Keep in mind that the ML-estimated static relative permittivity of Sr5TaNb3O15 (strontium tantalum niobium oxide) is 45.
Keep in mind that the ML-estimated E_g of TiK2O3 (titanium potassium oxide) is 3.47 electron volts.
Keep in mind that the ML-estimated Young's modulus of Sr(HO)2 is 52 GPa.
Keep in mind that the ML-estimated electrical resistivity of Ce11Pt4In9 intermetallic is 106 μΩ cm.
Keep in mind that the ML-estimated rigidity modulus of Zr2In2Se7 (Fd-3m) is 20 gigapascals.
Keep in mind that the ML-estimated nanoindentation hardness of Cr2Fe10Bi6Te3S24 is 2.0 GPa.
Keep in mind that the ML-estimated atomic volume of CeAu6Ge6 is 19.14 Å³/atom.
Keep in mind that the ML-estimated compression modulus of AgCdZn2F7 (silver cadmium zinc fluoride) is 80 GPa.